## TaPt3 in contact with SiGe (001)
ML-DFT (r2SCAN) results
interface energy per unit area: 0.37 J/m²